These calculated values have been blurred a little, so none is exact

Compound & Symmetry & Case & Theory & Remark & Result \\
\hline
α-Al2O3 & - & complex of substitutional fluorine on the oxygen sublattice and a hafnium atom occupying an aluminum site & approximate HSE06 & - & binding energy (positive if they attract) (F_O(+1) + Hf_Al(+1) → F_O–Hf_Al(+2)) -0.25 eV \\
C & Fd-3m & substitutional arsenic on the carbon sublattice paired with a boron atom occupying a carbon site & approximate HSE06 & - & binding energy for E_F pinned at the conduction band's bottom 0.71 eV \\
cubic Y2O3 & Ia-3 & Al on Y's site next to a vacancy of O & approximate HSE06 & - & charge-conserving binding energy for Al_Y(0) + v_O(+2) → Al_Y–v_O(+2) 1.5 eV \\
diamond-cubic Ge & - & Ga on the Ge sublattice paired with a single Ga atom replacing Ge at nearest-neighbour distance & approximate HSE06 & Ga_Ge–Ga_Ge(0) may not be converged & neutral binding energy -0.26 eV \\
β-SiC & - & substitutional C on the Si site immediately neighbouring a single B atom replacing Si & approximate HSE06 & - & binding energy with the Fermi level at mid-gap -0.05 eV \\
beta-Si3N4 & - & first-neighbour pair formed by C substituting for N and Al at a site normally held by Si & approximate HSE06 & - & binding energy (Fermi level at the valence band's top) -0.02 eV \\
zinc-blende ZnS & - & complex of an Ag atom occupying a Zn site and Cl replacing a S atom & approximate HSE06 & - & neutral complex dissociation energy 3.39 eV \\
zincite (ZnO) & - & complex of Na at a Zn site and a Zn vacancy & approximate HSE06 & the host may rearrange around Na_Zn–v_Zn(0); a level of Na_Zn may be missing & binding energy (positive if they attract) (between neutral defects) 1.85 eV \\
c-BN & - & S at a N site paired with the N vacancy & approximate HSE06 & S_N–v_N(-2) can rearrange into a lower defect; S_N–v_N(-2) has rearranged away from the named sites; S_N–v_N can rearrange into a lower defect; v_N can rearrange into a lower defect & stabilization energy of the pair in S_N(+1) + v_N(-1) + 2 e⁻ → S_N–v_N(-2) 3.68 eV \\
wurtzite GaN & P63mc & Ca on Ga's site next to a vacancy of Ga & approximate HSE06 & the host may rearrange around Ca_Ga–v_Ga(0); Ca_Ga–v_Ga can rearrange into a lower defect & binding energy (positive if they attract) (Ca_Ga(-1) + v_Ga(+1) → Ca_Ga–v_Ga(0)) 2.12 eV \\
zinc-blende BAs & - & V_As-H_i pair & approximate HSE06 & v_As–H_i(-1) can rearrange into a lower defect; v_As–H_i can rearrange into a lower defect; v_As(0) can rearrange into a lower defect & complex binding energy, v_As(0) + H_i(-1) → v_As–H_i(-1) 3.77 eV \\
diamond cubic Si & Fd-3m & N at a site normally held by Si with Al substituting for Si as its nearest neighbour & approximate HSE06 & - & binding energy with pair and constituents neutral 1.04 eV \\
polar orthorhombic HfO2 & - & complex of the Ta-on-Hf substitution and the Al_Hf substitutional defect at nearest-neighbour separation & approximate HSE06 & - & association energy for Al_Hf(-1) + Ta_Hf(+1) → Al_Hf–Ta_Hf(0) 0.55 eV \\
β-Ga2O3 & - & C on the O sublattice adjacent to the In_Ga substitutional defect & approximate HSE06 & - & binding energy (positive if they attract) (Fermi level at the conduction band's bottom) -0.15 eV \\
rock-salt MgO & - & Li atom occupying a Mg site paired with a H interstitial & approximate HSE06 & - & binding energy of the pair in charge state 0 1.4 eV \\
zircon (ZrSiO4) & - & Al on Si's site next to a vacancy of O & approximate HSE06 & - & binding energy (positive if they attract) (Al_Si(-1) + v_O(-1) → Al_Si–v_O(-2)) -0.87 eV \\